Machine-learning estimates, not calculations

| Crystal | Method | Remark | Ideal work of separation [J m-2] |
|---|---|---|---|
| P6422 TaSi2(10-10) on Fddd Sc2Te3(001) | surrogate r2SCAN+rVV10 | this method failed a lab check: work of separation | 1.3 |
| Pm-3m YPd3(110)/Pm-3m strontium zirconate (110) interface | surrogate r2SCAN+rVV10 | this method failed a lab check: work of separation | 2 |
| Pm-3n V3Ge(110) on Fm-3m Al(100) | surrogate r2SCAN+rVV10 | - | 3.8 |
| I41/amd indium sulfide (001)/R-3c praseodymium aluminate (01-12) interface | surrogate r2SCAN+rVV10 | - | 1.1 |
| Pm-3m HfRu(110)/Pnma gadolinium scandate (001) interface | surrogate r2SCAN+rVV10 | this method failed a lab check: work of separation | 2.8 |
| interface between copper(111) and magnesium titanate (10−14) | surrogate r2SCAN+rVV10 | this method failed a lab check: a work of adhesion's change between two substrates | 0.9 |
| P4/mmm iron platinum (001)/Pm-3m NbRh3(100) interface | surrogate r2SCAN+rVV10 | - | 6.3 |
| P63/mmc tungsten diselenide (0001)/R-3m RbErO2(10-14) interface | surrogate r2SCAN+rVV10 | - | 0.4 |